Surrogate-model predictions (not calculations):

| Crystal | Theory | Remark | Result |
|---|---|---|---|
| Pmc21 AlInN2(110) [wurtzite (10-10)] on F-43m SiC(110) | ML-r2SCAN+rVV10 with HSE06 band edges | - | valence offset (film less substrate) -0.72 eV |
| a-Si0.6Zr0.4O1.26N0.49 | ML-r2SCAN+rVV10 | a learned potential made the glass | density 3.78 g/cm³ |